A fitted model's guesses.

When Ba2SrAu3 (space group P-3m1, No. 164) is calculated with ML-r2SCAN, the bulk modulus B_0 is 35.4 GPa.
We ran ML-HSE06 with spin–orbit coupling on the Al0.375Ga0.625As0.25Sb0.75–InAlSb (In fraction 0.125) heterointerface, (001) orientation, at the in-plane lattice constant of InP (remark: this method failed a lab check) and found that its valence band lineup (Al0.375Ga0.625As0.25Sb0.75 measured from In0.125Al0.875Sb) is -0.02 eV.